Machine-learning estimates for known or invented materials

Calculations on a (103)-oriented surface of intermetallic BaNi₂In₅ in Immm with ML-r²SCAN yield a work function Φ of 3.77 eV.